ML estimates for materials that may not exist (not first-principles results)

Task: estimate the ML-r²SCAN result for amorphous Si68Al24Sr8 oxide (remark: a learned potential made the glass).
Answer: estimated energy gap including band tails 4.63 eV